ML estimates for materials that may not exist (not calculations):

Calculations on the PbZrO3–BiAlxSc1−xO3 (x = 0.25) heterointerface, pseudomorphic on NaNbO3(001) with an ML model of a dielectric-dependent hybrid with spin–orbit coupling (remark: this method failed a lab check) yield a ΔE$_{v}$ (first layer relative to the second layer) of 0.0 eV.
Calculations on Sb$_{8}$H$_{8}$Cl$_{2}$O$_{4}$Zn [Ccce, no. 68] with ML-r2SCAN+rVV10 yield a modulus of rigidity of 7 GPa.
With ML-r2SCAN, we obtain for a Mo$_{3}$Nb/a-Al$_{2}$O$_{3}$ gate stack (remark: a learned potential made the glass; this method failed a lab check) a metal gate effective work function of 3.9 eV.
Calculations on the (110) surface of Fe2WNi2O8 [Pbcn] with ML-r2SCAN yield an ionization potential of 6.2 eV.
Calculations on Mg$_{2}$NbNi$_{3}$Sb$_{3}$ [Cc, no. 9] with ML-HSE06 yield an optical dielectric constant of 19.
With ML-HSE06, we obtain for Ca$_{2}$Au$_{7}$Ga [P$\bar{4}$m2, no. 115] an estimated bandgap energy of 0.0 eV.
With an ML model of a dielectric-dependent hybrid with spin–orbit coupling, we obtain for the Ba$_{x}$Pb$_{1-x}$TiO$_{3}$ (x = 0.5)/Sr$_{0.5}$Ca$_{0.5}$Hf$_{0.5}$Sn$_{0.5}$O$_{3}$ interface, pseudomorphic on YScO$_{3}$(001) (remark: this method failed a lab check) a ΔE$_{v}$ (first layer relative to the second layer) of 1.6 eV.
With ML-r2SCAN+U+rVV10, we obtain for GeMnH$_{2}$Cl$_{8}$ [C2/m, no. 12] an estimated bandgap energy of 2.1 eV.
Calculations on GeB$_{2}$O$_{4}$ [Ama2, no. 40] with ML-r2SCAN yield a static dielectric constant κ of 11.
With ML-r2SCAN+rVV10, we obtain for the (10-1) surface of C5H3NOS [P21/c] a surface energy σ of 0.2 J m-2.
Calculations on non-crystalline FeCaP (atomic ratio Fe:Ca:P = 83:13:4) with ML-r2SCAN (remark: a learned potential made the glass; the modulus is about 15% above a fully relaxed glass's) yield a modulus of elasticity of 93 GPa.
With ML-r2SCAN, we obtain for InZnSi$_{4}$Se$_{8}$ [F$\bar{4}$3m, no. 216] an estimated bandgap energy of 0.0 eV.